* amorphous Ge50Sb14Se36: an ML model of a learned potential mass per unit volume 4.92 g/cm³
* a-HfO<sub>2</sub>/crystalline Ta<sub>3</sub>Mg interface, interfacial oxygen 4.5 nm⁻²: ML-r2SCAN (remark: a learned potential made the glass) unrelaxed interfacial separation energy per unit area 3.16 J m⁻²
* rhombohedral Ba<sub>4</sub>Nb<sub>2</sub>TeO<sub>12</sub> in R3m, Ti replacing Nb (Ti<sub>Nb</sub>): ML-r2SCAN with HSE06 band edges (remark: further charges may be stable) (0/1−) thermodynamic transition level above the valence band edge 0.87 eV
* amorphous Ta<sub>2</sub>O<sub>5</sub>-Y<sub>2</sub>O<sub>3</sub>-TiO<sub>2</sub>-Al<sub>2</sub>O<sub>3</sub> (29 mol% Y<sub>2</sub>O<sub>3</sub>, 13.1 mol% TiO<sub>2</sub> and 5.6 mol% Al<sub>2</sub>O<sub>3</sub>, balance Ta<sub>2</sub>O<sub>5</sub>): ML-r2SCAN+rVV10 (remark: a learned potential made the glass) Young's modulus 103 GPa
* monoclinic MnAs<sub>2</sub>W<sub>2</sub>Se<sub>5</sub>S<sub>4</sub>(10-1) surface in Pc, from the bulk band edges: ML-HSE06 ionization potential 5.51 eV
* orthorhombic AgCuWS<sub>4</sub> in I222: ML-DD-r2SCANH with spin-orbit coupling estimated energy gap 2.54 eV
* hexagonal Os<sub>3</sub>MoC<sub>4</sub> in P-6m2: ML-r2SCAN estimated energy gap 0.00 eV
* Ba3SbN in P63/mmc, Na on Ba's site, in the growth that favours it most: ML-r2SCAN+rVV10 with HSE06 band edges (remark: further charges may be stable) formation energy with the Fermi level at midgap 0.47 eV